Estimated by a model fitted to DFT

formula  theory  remark  ideal work of separation [J m⁻²]
P6/mmm LaGa2(10-12) on Cmcm YSi(010)  surrogate r²SCAN+rVV10  -  1.59
film of ZnAl₂O₄ (110) on BiFeO₃ (112̄0)  surrogate r²SCAN+rVV10  -  3.39
film of Zr₃Al₃C₅ (0001) on RbYS₂ (0001)  surrogate r²SCAN+rVV10  this method failed a lab check: work of separation  0.38
Pm-3n V3Sn(100) on P63/mmc Tb(10-11)  surrogate r²SCAN+rVV10  -  2.94
Ba (110)/B-ended W₂B (001) (CuAl2 type) interface  surrogate r²SCAN+rVV10  this method has passed no lab check, and failed one on pairs that react  2.16
film of Al (100) on Ni₃P (110)  surrogate r²SCAN+rVV10  -  2.86
C2/m Ni3Sn4(001) on Fm-3m K2PdCl6(111)  surrogate r²SCAN+rVV10  this method failed a lab check: work of separation  0.92
film of Y₂C (0001) on Mo₃Ga (111)  surrogate r²SCAN+rVV10  -  2.95
Immm CsS(101) on Cc Cu2SiS3(010)  surrogate r²SCAN+rVV10  -  0.48
film of Ni₃C (011̄2) on Ca₂SiO₄ (110)  surrogate r²SCAN+rVV10  this method failed a lab check: work of separation  0.72
Pt₃Sn (111)/MoC (101̄1) (tungsten carbide type) interface  surrogate r²SCAN+rVV10  this method has passed no lab check, and failed one on pairs that react  3.37
film of NiB (010) on BaPd (010)  surrogate r²SCAN+rVV10  -  1.35
film of PtCoO₂ (0001) on AgBr (100)  surrogate r²SCAN+rVV10  this method failed a lab check: work of separation  2.24
film of Mo (100) on V (100)  surrogate r²SCAN+rVV10  -  5.22
film of ScRh₃ (110) on RuSb₂ (110)  surrogate r²SCAN+rVV10  this method failed a lab check: work of separation  3.12
film of BaO₂H₂ (001) on Er₂O₂Se (0001)  surrogate r²SCAN+rVV10  -  0.93
film of TiRe (110) on LaSn₃ (100)  surrogate r²SCAN+rVV10  -  3.24
film of WC (101̄0) on Pt₂B (101̄0)  surrogate r²SCAN+rVV10  -  3.79
film of PbSe (100) on BaPbO₃ (001)  surrogate r²SCAN+rVV10  -  0.96
film of hexagonal Co (0001) on 1T'-MoTe₂ (001)  surrogate r²SCAN+rVV10  -  1.27
film of NbIr (101) on cubic HfO₂ (111)  surrogate r²SCAN+rVV10  this method failed a lab check: work of separation  1.62
film of MgGeAs₂ (100) on K₃Bi (0001)  surrogate r²SCAN+rVV10  -  0.98
film of Co₂MnGa (110) on Ru (101̄1)  surrogate r²SCAN+rVV10  -  5.03
P63/mmc Cd(0001) on I-42d CuAlS2(110)  surrogate r²SCAN+rVV10  this method failed a lab check: work of separation  0.46
film of Ta₃Al₂C (110) on SiO₂ (100) [P4₁2₁2]  surrogate r²SCAN+rVV10  this method failed a lab check: work of separation  2.81
film of Ti₃Ge (101) on Ti₃Al (0001)  surrogate r²SCAN+rVV10  -  3.79
film of BaZnOS (110) on KBr (110)  surrogate r²SCAN+rVV10  -  0.68
film of FeNi (100) on NbSe₂ (0001)  surrogate r²SCAN+rVV10  -  2
P-6m2 WN(10-10) on Cmcm YGe3(001)  surrogate r²SCAN+rVV10  -  1.36
film of HfMo₂ (111) on Ho (0001)  surrogate r²SCAN+rVV10  -  3.78
film of Ta (100) on InBi (001)  surrogate r²SCAN+rVV10  -  2.47
film of Rh₂P (110) on CdTe (100)  surrogate r²SCAN+rVV10  this method failed a lab check: work of separation  1.09